Q: What does ML-r2SCAN+rVV10 give for orthorhombic IrSi3As3 (Cmc2_1)?
A: The rigidity modulus is 82 GPa.

Task: estimate the ML-r²SCAN result for Mn3Zn on amorphous HfO2 (remark: a learned potential made the glass).
Answer: unrelaxed W_sep 1.62 J m⁻²

Task: estimate the ML-r2SCAN+rVV10 with HSE06 band edges result for rhombohedral BiAlO3 (11-20) deposited on cubic Si (100), fit 4.
Answer: valence band offset ΔEv (positive if lower in Si) -2.77 eV

Q: What does ML-r2SCAN+rVV10 give for a CoSi2 (111) contact to ML antimonene?
A: The unrelaxed work of adhesion is 0.79 J m⁻².